Estimates for ideal, clean interfaces

| Crystal | Theory | Remark | Ideal work of separation [J/m2] |
|---|---|---|---|
| orthorhombic YGe(010) on top of orthorhombic Cu2GeTe3(010) | ML-predicted r²SCAN+rVV10 | - | 1.4 |
| fluorite-type CeO2(110)–Zn(0001) interface | ML-predicted r²SCAN+rVV10 | this method failed a lab check: a work of adhesion's change between two substrates | 1.3 |
| Tl(0001) on NiSi(111) (MnP structure) | ML-predicted r²SCAN+rVV10 | this method has passed no lab check, and failed one on pairs that react | 1.5 |
| Fd-3m YNi2(111) on P-3m1 SrMg2Bi2(0001) | ML-predicted r²SCAN+rVV10 | this method failed a lab check: work of separation | 2.1 |
| I4/mcm Ni2B(101) on Pmmn Cu3Al(100) | ML-predicted r²SCAN+rVV10 | - | 3.7 |
| Fd-3m HfW2(100) on P63mc PbI2(0001) | ML-predicted r²SCAN+rVV10 | this method failed a lab check: work of separation | 1.2 |
| hexagonal TaSi2(10-10) on top of C15 ZrW2(110) | ML-predicted r²SCAN+rVV10 | - | 5.3 |
| rhombohedral MoB2(10-11) on top of rhombohedral NaErS2(0001) | ML-predicted r²SCAN+rVV10 | this method failed a lab check: work of separation | 1.1 |